Calculated results with some random noise added

According to approximate DFT-HSE06, an Al_Zn-Va_Te pair in sphalerite zinc telluride (remark: Al_Zn–v_Te can rearrange into a lower defect) has an E(3+/1+) - E_VBM of 0.33 eV.
At the approximate DFT-HSE06 level, a Fe_Ga-Gaᵢ pair in hexagonal gallium nitride (remark: Fe_Ga–Ga_i(+2) has rearranged away from the named sites; Fe_Ga–Ga_i(+1) has rearranged away from the named sites) shows an E(2+/1+) - E_VBM of 1.55 eV.